Predictions of a model fitted to DFT for materials that may not exist.

Compound	Symmetry	Functional	Result
hexagonal CdBeRb2AsP	P6_3/mmc, no. 194	ML-HSE06 hybrid DFT	electronic dielectric constant 6.2
rhombohedral La6Ba3Sb2P2O20	R3m, no. 160	ML-r2SCAN meta-GGA	electronic dielectric constant 4.0
cubic Ac2Zr2O7 (actinium zirconium oxide)	Fd-3m, no. 227	ML-HSE06, on the structure from r2SCAN	ion-clamped dielectric constant from the HSE06 hybrid functional 4.1
Na4HgTe2	P4/mmm	ML-r2SCAN meta-GGA	r2SCAN electronic dielectric constant 5.9